Surrogate-model predictions

We ran ML-predicted r2SCAN on interstitial vanadium diffusion in rhombohedral LaAlO₃ (charge state +3) and found that its migration barrier is 1.88 eV.

When interstitial Al diffusion in monoclinic ZrO₂ (charge state +3) is calculated with ML-predicted r2SCAN, the migration barrier is 2.24 eV.

We ran ML-HSE06 on P on Ge's site next to interstitial Fe in diamond-cubic Ge (Fd-3m) (remark: shallow levels aren't counted) and found that its E_CBM - E(+2/+1) is 0.61 eV.

When the Sb_Ga-Ni_Ga complex in zinc blende GaAs (F4̄3m, cubic) is calculated with estimated HSE06, the complex binding energy for Fermi energy at mid-gap (positive means attraction) is 0.48 eV.

We ran ML-HSE06 on the Se_C-Al_Si complex in 4H-SiC and found that its complex binding energy for (Al_Si–Se_C) (q = -1) formed from Al_Si (q = -1) + Se_C (q = 0) (positive means attraction) is 0.49 eV.

We ran ML-estimated HSE06 on the Zn_Ga-Ag_Ga complex in β-Ga₂O₃ and found that its complex binding energy for (Ag_Ga–Zn_Ga) (q = +1) formed from Ag_Ga (q = 0) + Zn_Ga (q = +1) (positive means attraction) is 0.61 eV.

When Li on Zn's site next to S on Se's site in zinc-blende ZnSe (F-43m) is calculated with ML-HSE06, the complex binding energy for neutral pair from neutral constituents (positive means attraction) is 0.18 eV.

We ran ML-estimated r2SCAN on diffusion of O-site N via O vacancies in rutile GeO₂ (charge state -1) and found that its migration barrier is 3.68 eV.

When interstitial P diffusion in ordered ferroelectric Hf₀.₅Zr₀.₅O₂ (charge state +1) is calculated with ML-r2SCAN, the migration barrier is 1.05 eV.

When the V_Si-Te_O complex in zircon-type HfSiO₄ is calculated with estimated HSE06 (remark: shallow levels aren't counted), the E(+2/0) - E_VBM is 2.1 eV.

When Co migration by the interstitial mechanism in SiGe (F-43m) (ordered zinc-blende, charge 0) is calculated with estimated r2SCAN, the migration barrier is 0.39 eV.

When the In_Ti-Hf_Ti complex in anatase TiO₂ is calculated with surrogate HSE06, the complex binding energy for (Hf_Ti–In_Ti) (q = +1) formed from Hf_Ti (q = 0) + In_Ti (q = +1) (positive means attraction) is 0.03 eV.